Estimates, from a fitted model

ML-estimated atomic volume Ω [Å³]
Ba₂MnAlO₅: 15.1
RuSm4Sn: 28
SnTm₂S₄: 24
SrFAg0.28Bi1.72S3: 23
Pt₇Au: 15.2
O₅Pr₂Sn: 14.8
Nd3Cu3Dy2P3O6: 15.5
IrC2S2O8F2: 14.3
H₇N₂I₀.₉₅Br₀.₀₅O₂: 11.2
MgNa₄Mo₃O₁₂: 14.1
GdPd₀.₉₆W₀.₀₄: 22
KSn₂Ti₂: 26
ScH₃Ru₃O₆: 9.2
Cmcm RbSm2In4Cu: 27
C5H8F4B2O: 9.8
K₃Hf₂S₁₁: 25
NaLiTl₈O₁₃: 14.0
ordered SnTe₀.₅S₀.₅: 28
tetragonal CaAl₂Au₂ (P4/nmm, #129): 19.8
Sr3MnH12S2O17: 10.3
BiLi₃OF₄: 11.5
Fe₂CdP₂O₉: 11.8
Li₃Ni₂As₀.₇Sb₀.₃O₆: 9.5
Cu2In2Ti4O13: 11.1
CsHSe: 30
NaInBr₃.₆Cl₀.₄: 32
Ho₀.₆Dy₀.₄: 31
Ga₁.₅₇Sb₀.₄₃Te₀.₁₅: 23
Li5TiH6ClN4O2: 10.2
Ba2CoH6: 13.9
SrLiYBiO₆: 13.3
orthorhombic NiRh₂ (Immm, #71): 13.0